Machine-learning estimates, not calculations

crystal & functional & remark & work of separation [J/m^2] \\
\hline
Fm-3m NbC(100) on R-3c GaF3(01-12) & estimated r²SCAN+rVV10 & this method failed a lab check: work of separation & 0.87 \\
ZnSe (110)/KAuO$_2$ (010) stack & estimated r²SCAN+rVV10 & - & 0.32 \\
Al (111)/RuGa$_2$ (001) stack & estimated r²SCAN+rVV10 & this method failed a lab check: work of separation & 3.11 \\
PtGe$_2$ (101)/Sc$_3$InN (100) stack & estimated r²SCAN+rVV10 & - & 3.15 \\